* Ba$_2$PtAu (R3m): ML-DFT-r2SCAN compression modulus 23 GPa
* Rb$_3$LiNbBi$_3$O$_{16}$ (P1): ML-DFT-r2SCAN compression modulus 37 GPa
* Dy9Ta3Ge3W (Pmmn): ML-DFT-PBEsol compression modulus 80 GPa
* NiPd$_2$Al$_3$ (P4/mmm): ML-DFT-r2SCAN compression modulus 172 GPa